Learned estimates of DFT results for known or invented materials

When U2Ir2CoFeMo2 (space group P-4m2, #115) is calculated with ML-r2SCAN, the Poisson's ratio σ is 0.366.
We ran ML-r2SCAN+U on MnCoFeF6 (space group P-31c, #163) and found that its Poisson's ratio σ is 0.347.
When Sr3Au2As (space group P4/nmm) is calculated with ML-r2SCAN, the Poisson's ratio σ is 0.290.
When Ra2Mg3Ni2 (space group Pbam) is calculated with ML-r2SCAN, the Poisson's ratio σ is 0.282.
When Sn3Ca4O10 (space group C2/m, #12) is calculated with ML-r2SCAN, the Poisson's ratio σ is 0.285.
When Ti5Tl2Ga3P5 (space group P2/m) is calculated with ML-r2SCAN, the Poisson's ratio σ is 0.261.
We ran ML-r2SCAN on YMg3La (space group P21/m, #11) and found that its Poisson's ratio σ is 0.282.
When FeMnSb2SO10 (space group P-1, #2) is calculated with ML-r2SCAN+U, the Poisson's ratio σ is 0.288.
We ran ML-r2SCAN+U on CrFeY2O6 (space group P21/c, #14) and found that its Poisson's ratio σ is 0.288.
We ran ML-r2SCAN on Sr2Mg3Y2 (space group C2/m) and found that its Poisson's ratio σ is 0.274.
We ran ML-r2SCAN+U on GaScZnO4 (space group Imma, #74) and found that its Poisson's ratio σ is 0.308.
When Zr2CoN (space group R-3m, #166) is calculated with ML-r2SCAN, the Poisson's ratio σ is 0.285.
We ran ML-r2SCAN on Al6Mg2CaTe6 (space group R3m, #160) and found that its Poisson's ratio σ is 0.293.
We ran ML-r2SCAN on Sr3PN (space group Pm-3m) and found that its Poisson's ratio σ is 0.194.
We ran ML-r2SCAN on SrGeF (space group R-3m, #166) and found that its Poisson's ratio σ is 0.233.
When ScAgCaSe2S (space group Cmcm, #63) is calculated with ML-r2SCAN, the Poisson's ratio σ is 0.316.
We ran ML-r2SCAN on IrB5 (space group C2/m) and found that its Poisson's ratio σ is 0.246.
We ran ML-r2SCAN on Mg4Rh5Cu (space group P4/mmm) and found that its Poisson's ratio σ is 0.295.
We ran ML-r2SCAN on Al2Ni5Ge (space group I4/mmm, #139) and found that its Poisson's ratio σ is 0.324.
When Cu19Zn12Al3Sr6 (space group R-3m, #166) is calculated with ML-r2SCAN, the Poisson's ratio σ is 0.319.
We ran ML-r2SCAN+rVV10 on C3H5N5O3Zn (space group Cc, #9) and found that its Poisson's ratio σ is 0.324.
We ran ML-r2SCAN on In4Nd3Sr (space group P4/mmm, #123) and found that its Poisson's ratio σ is 0.294.
When MgSr3 (space group Pm-3m, #221) is calculated with ML-r2SCAN, the Poisson's ratio σ is 0.277.
When La2CoPdO6 (space group R-3) is calculated with ML-r2SCAN+U, the Poisson's ratio σ is 0.344.
When SnCu2Ca (space group P63/mmc, #194) is calculated with ML-r2SCAN, the Poisson's ratio σ is 0.260.
We ran ML-r2SCAN on ScS2SiAs (space group I4mm) and found that its Poisson's ratio σ is 0.285.
We ran ML-r2SCAN on TbNiZr4 (space group I4/mmm) and found that its Poisson's ratio σ is 0.333.
We ran ML-r2SCAN on Al2Ca2N3 (space group C2/m, #12) and found that its Poisson's ratio σ is 0.218.
We ran ML-r2SCAN+rVV10 on InGeSn (space group R-3m, #166) and found that its Poisson's ratio σ is 0.286.
When Fe8Mg3 (space group C2/m, #12) is calculated with ML-r2SCAN, the Poisson's ratio σ is 0.305.
When RuMoNbHf (space group F-43m, #216) is calculated with ML-r2SCAN, the Poisson's ratio σ is 0.313.
We ran ML-r2SCAN on YAgSbS4 (space group Imma, #74) and found that its Poisson's ratio σ is 0.369.